Surrogate-model predictions

ML-HSE06 run on monoclinic HfO2 [P21/c], Y_Hf-V_Hf complex finished: complex binding energy for total charge -5 = -0.62 eV